Machine-learning estimates, not calculations

Task: estimate the ML-estimated HSE06 result for a single Co interstitial adjacent to the La-on-Zr substitution in monoclinic ZrO2.
Answer: binding energy (positive if they attract) (La_Zr(-1) + Co_i(-1) → La_Zr–Co_i(-2)) 0.21 eV

Q: What does surrogate HSE06 give for the Lu_Sr-Li_i pair in tetragonal SrTiO3?
A: The binding energy evaluated at mid-gap is -0.06 eV.